{"formula": "PdSnTe", "sg": "No. 61", "case": "(001) facet", "xc": "ML-DFT (r2SCAN)", "work function [eV]": 4.83}
{"formula": "Ti3Cu2Ga4", "sg": "C2/m", "case": "(001) surface", "xc": "ML-DFT (r2SCAN)", "work function [eV]": 4.46}